Crystal & Theory & Result \\
\hline
ScN(100)/Ca$_{4}$As$_{2}$O(001) & ML-r2SCAN+rVV10 with HSE06 band edges & valence band offset (ScN relative to Ca$_{4}$As$_{2}$O) -0.29 eV \\
K$_{2}$SiF$_{6}$(111)/MgBe$_{2}$N$_{2}$(0001) & ML-r2SCAN+rVV10 with HSE06 band edges & valence band offset (K$_{2}$SiF$_{6}$ relative to MgBe$_{2}$N$_{2}$) -5.75 eV \\
ZnTe(110)/CsS(101), coincidence cell 4 & ML-r2SCAN+rVV10 with HSE06 band edges & valence band offset (ZnTe relative to CsS) 0.08 eV \\
F-43m InAs(110) on Fm-3m Cs2PbCl6(111) & ML-r2SCAN+rVV10 with HSE06 band edges & valence band offset (InAs relative to Cs$_{2}$PbCl$_{6}$) 2.07 eV \\